Machine-learning estimates for known or invented materials.

Rb2ZnH4 (space group Pnma) by ML-DFT (r2SCAN) -> static dielectric constant 7.2